Machine-learning estimates, not calculations

Calculations on an orthorhombic PtSi(011)/orthorhombic Cs₂Se₃(110) stack with surrogate r2SCAN+rVV10 (remark: this method failed a lab check: work of separation) yield a work of separation of 0.8 J/m².
Calculations on a cubic Pd₃Sn(111)/P-Ti₃AlC(111) stack with surrogate r2SCAN+rVV10 yield a work of separation of 4.2 J/m².